Q: What does ML-r²SCAN give for orthorhombic Ca3Cu2Pd in Cmmm, orthorhombic?
A: The intraband plasma frequency is 5.2 eV.

Task: estimate the ML-r²SCAN result for tetragonal Ag2AuSr5 in I4/mcm, tetragonal.
Answer: intraband plasma frequency 2.4 eV

Task: estimate the ML-r²SCAN result for Mg2Pd5Pt in Pbam.
Answer: intraband plasma frequency 4.9 eV

Q: What does ML-r²SCAN give for rhombohedral Ni3Sb5Tb2V3Zr2 in R-3m, rhombohedral?
A: The intraband plasma frequency is 1.5 eV.